Estimates, from a fitted model

For each compound: ML-estimated Young's modulus [GPa]; ML-estimated Debye temperature [kelvin]; ML-estimated atomic volume Ω [Å³]; ML-estimated formation enthalpy [eV/atom]; ML-estimated modulus of compression [GPa]
Rb2Be2Ge2O7, 90, 399, 14.4, -2.39, 63
Ba2Ge4WSe4S12, 33, 203, 26, -0.80, 24.9
Ti0.82In0.18, 130, 362, 17.9, -0.15, 108
Al0.8Rh0.04Co6.28W0.88, 270, 456, 11.6, -0.10, 209
NaAl0.99Mn0.01Ge, 53, 277, 22, -0.27, 38.4
Sc4TiAl4N, 180, 548, 17.3, -0.86, 104
NiCrPt, 280, 376, 12.9, -0.15, 212
Hf3Si6Mn2 (Pmmn, No. 59), 260, 450, 14.9, -0.62, 160
TaCo2B4, 440, 668, 8.6, -0.51, 292
ZrHf2Si3, 250, 448, 17.1, -0.93, 153
Sr2Lu3As7O24, 110, 384, 13.6, -2.33, 94
Ti0.17Sc0.316Nb0.474Cr0.04Si, 260, 542, 15.9, -0.76, 151
HfNbCScMgN5, 270, 534, 11.3, -1.38, 178
V0.5Fe1.5, 230, 470, 11.7, -0.04, 168
TaN2, 506, 553, 9.8, -0.83, 355
PrAlSn, 110, 339, 25, -0.69, 70